CoNb3 [Cm, No. 8] / ML-r2SCAN, quasi-harmonic to first order / mean linear thermal expansion coefficient at 300 K from r2SCAN: 6.9 ppm/°C
Tl2LaSbSe4 [P-1, No. 2] / ML-r²SCAN / ΔEf: -0.99 eV atom⁻¹
La2Ba3Sb4 [P41, No. 76], La vacancy defect (Vac_La) / ML-DD-RSH-CAM (remark: further charges may be stable) / charge-state transition level (1−/0) referenced to the VBM: 0.08 eV
Zr(SeO4)2·4H2O [Fddd, No. 70] / ML-r2SCAN+rVV10 (remark: without LO-TO splitting) / highest-frequency Γ mode without LO–TO splitting: 3631 cm-1